Properties predicted by machine learning for known or invented materials

[ML-DFT-r2SCAN] PrGaSn (space group P63/mmc): highest plasma frequency = 2.25 eV
[ML-DFT-r2SCAN] tetragonal Pr2Al2Cd (space group P4/mbm): highest plasma frequency = 2.82 eV
[ML-DFT-r2SCAN] Ba3ZnSb2O6 (space group P-3m1): highest plasma frequency = 2.62 eV
[ML-DFT-r2SCAN] monoclinic Ge2C (space group C2/m): highest plasma frequency = 1.90 eV
[ML-DFT-r2SCAN] tetragonal HoPt2Si2 (space group I4/mmm): highest plasma frequency = 6.04 eV
[ML-DFT-r2SCAN] Mg4Zn3B4Ir7 (space group P42mc): highest plasma frequency = 3.70 eV
[ML-DFT-r2SCAN] monoclinic Ba3Sr4Sn2 (space group C2/m): highest plasma frequency = 1.35 eV
[ML-DFT-r2SCAN] orthorhombic Ni4GaP (space group Pmc2_1): highest plasma frequency = 3.60 eV
[ML-DFT-r2SCAN] TiBe6Cr2Fe2Co (space group P-4): highest plasma frequency = 2.55 eV
[ML-DFT-r2SCAN] tetragonal Ba3LaAg4 (space group P4/mmm): highest plasma frequency = 4.11 eV
[ML-DFT-r2SCAN] trigonal U4IrPt8Rh7 (space group P3m1): highest plasma frequency = 3.33 eV
[ML-DFT-r2SCAN] orthorhombic GaWFe11 (space group Imm2): highest plasma frequency = 3.36 eV
[ML-DFT-r2SCAN] monoclinic NpTlHgPd6 (space group P2_1): highest plasma frequency = 2.78 eV
[ML-DFT-r2SCAN] monoclinic MgPdSn2 (space group P2_1/m): highest plasma frequency = 5.95 eV
[ML-DFT-r2SCAN] Zr2Ti3Al (space group P-62c): highest plasma frequency = 2.30 eV
[ML-DFT-r2SCAN] hexagonal Sc3PdAl3Ge2 (space group P-62m): highest plasma frequency = 3.15 eV
[ML-r2SCAN+rVV10] orthorhombic Sr3Au2Sb3 (space group Cmcm): highest plasma frequency = 2.45 eV
[ML-r2SCAN+rVV10] monoclinic Y6PO2 (space group C2/m): highest plasma frequency = 2.31 eV
[ML-DFT-r2SCAN] monoclinic Hf3TiNi2Mo3Rh3 (space group P2/m): highest plasma frequency = 4.16 eV
[ML-DFT-r2SCAN] hexagonal ordered Sr0.5Ca0.5W2Ge (space group P-6m2): highest plasma frequency = 4.23 eV
[ML-DFT-r2SCAN] Ba2Pd6ZnIn (space group R-3): highest plasma frequency = 3.10 eV
[ML-DFT-r2SCAN] orthorhombic SrCu3Ag (space group Imma): highest plasma frequency = 4.81 eV
[ML-DFT-r2SCAN] orthorhombic Y5OS4 (space group Immm): highest plasma frequency = 6.26 eV
[ML-DFT-r2SCAN] rhombohedral BaLa3Mg8 (space group R3m): highest plasma frequency = 2.52 eV
[ML-DFT-r2SCAN] triclinic In2Cu12AgPt24 (space group P-1): highest plasma frequency = 3.78 eV
[ML-DFT-r2SCAN] orthorhombic MgCr4In3 (space group Pnnm): highest plasma frequency = 3.32 eV
[ML-DFT-r2SCAN] Th2Au2In (space group P4/mbm): highest plasma frequency = 4.39 eV
[ML-DFT-r2SCAN] orthorhombic La2Pt7Sb4 (space group Pmn2_1): highest plasma frequency = 3.06 eV
[ML-r2SCAN+rVV10] Ba17Sn9Bi21Pt28 (space group Cm): highest plasma frequency = 3.24 eV
[ML-DFT-r2SCAN] hexagonal Sc3Rh2Zn3 (space group P-62m): highest plasma frequency = 4.58 eV
[ML-DFT-r2SCAN] tetragonal Mg2LaSiN (space group P4/mmm): highest plasma frequency = 1.29 eV
[ML-DFT-r2SCAN] Ni6Zn5Sb2 (space group R-3m): highest plasma frequency = 5.17 eV